# Predictions of a model fitted to DFT for real and hypothetical materials (not first-principles results)

* Se0.56Te0.27Ge0.11Sb0.06 glass: ML-r²SCAN (remark: a learned potential made the glass) low-frequency dielectric constant 17.0
* Ti0.41Nb0.39Si0.12Ta0.08O2.23 glass: ML-r²SCAN (remark: a learned potential made the glass) low-frequency dielectric constant 21.2
* SiN4 glass (mass density 2.660 g cm⁻³): ML-r²SCAN (remark: a learned potential made the glass) low-frequency dielectric constant 8.9
* amorphous Si86Fe14 oxide: ML-r²SCAN (remark: a learned potential made the glass) low-frequency dielectric constant 4.29
* amorphous H40Sr27C28Al5 at 2.214 g/cm³: ML-r²SCAN (remark: a learned potential made the glass) low-frequency dielectric constant 12.1
* amorphous Ba60Zr31Ta9 oxide: ML-r²SCAN (remark: a learned potential made the glass) low-frequency dielectric constant 16.7
* amorphous Si69Ca27Al4 oxynitride with 58% N: ML-r²SCAN (remark: a learned potential made the glass) low-frequency dielectric constant 9.6
* amorphous Zr60S20Hf20 oxide: ML-r²SCAN (remark: a learned potential made the glass) low-frequency dielectric constant 17.4
* silicon aluminum zirconium oxynitride glass (Si0.52Al0.41Zr0.07O1.052N0.495): ML-r²SCAN (remark: a learned potential made the glass) low-frequency dielectric constant 8.2
* silicon aluminum oxynitride glass (Si0.62Al0.38O1.122N0.458): ML-r²SCAN (remark: a learned potential made the glass) low-frequency dielectric constant 6.80
* zirconium niobium oxynitride glass (Zr0.55Nb0.45O1.618N0.405): ML-r²SCAN (remark: a learned potential made the glass) low-frequency dielectric constant 27.3
* Si0.44Se0.37Hf0.19 glass: ML-r²SCAN (remark: a learned potential made the glass) low-frequency dielectric constant 13.5
* Ta0.7Hf0.3O2.35 glass: ML-r²SCAN (remark: a learned potential made the glass) low-frequency dielectric constant 18.3
* Al0.8Ti0.11Y0.09Ox glass: ML-r²SCAN (remark: a learned potential made the glass) low-frequency dielectric constant 11.0
* Al0.6Hf0.29Zr0.11O1.7 glass: ML-r²SCAN (remark: a learned potential made the glass) low-frequency dielectric constant 13.3
* Si0.79Al0.13Li0.08Ox glass: ML-r²SCAN (remark: a learned potential made the glass) low-frequency dielectric constant 4.44
* Zr0.71W0.2Ti0.09O2.2 glass: ML-r²SCAN (remark: a learned potential made the glass) low-frequency dielectric constant 20.5
* In0.53Si0.39Sn0.08O1.73 glass: ML-r²SCAN (remark: a learned potential made the glass) low-frequency dielectric constant 10.6
* InLaOx glass (In:La = 78:22): ML-r²SCAN (remark: a learned potential made the glass) low-frequency dielectric constant 17.9
* amorphous Al53Ti37Ta10 oxide: ML-r²SCAN (remark: a learned potential made the glass) low-frequency dielectric constant 15.8
* Zn0.57Al0.43O1.21 glass: ML-r²SCAN (remark: a learned potential made the glass) low-frequency dielectric constant 10.3
* amorphous Sn53Nb40Ga7 oxide: ML-r²SCAN (remark: a learned potential made the glass) low-frequency dielectric constant 16.5
* As0.51Se0.49 glass: ML-r²SCAN (remark: a learned potential made the glass) low-frequency dielectric constant 11.8
* BiLaOx glass (Bi:La = 70:30): ML-r²SCAN (remark: a learned potential made the glass) low-frequency dielectric constant 22.7
* amorphous W₁₇.₉Ge₈.₅Al₁.₁O₇₂.₅: ML-r²SCAN (remark: a learned potential made the glass) low-frequency dielectric constant 8.3
* hafnium yttrium oxynitride glass (Hf0.92Y0.08O0.98N0.653): ML-r²SCAN (remark: a learned potential made the glass) low-frequency dielectric constant 23.7
* amorphous Al55Ti29Zr16 oxide: ML-r²SCAN (remark: a learned potential made the glass) low-frequency dielectric constant 15.8
* amorphous Ti35Sn32Ga21B12 oxide: ML-r²SCAN (remark: a learned potential made the glass) low-frequency dielectric constant 15.7
* SiZrTiOx glass (Si:Zr:Ti = 68:26:6): ML-r²SCAN (remark: a learned potential made the glass) low-frequency dielectric constant 6.82
* Si0.42Ta0.38Ge0.2 glass: ML-r²SCAN (remark: a learned potential made the glass) low-frequency dielectric constant 18.2
* B0.41Si0.37La0.22O1.69 glass: ML-r²SCAN (remark: a learned potential made the glass) low-frequency dielectric constant 7.9
* Ge0.79Ti0.17Nb0.04Ox glass: ML-r²SCAN (remark: a learned potential made the glass) low-frequency dielectric constant 7.18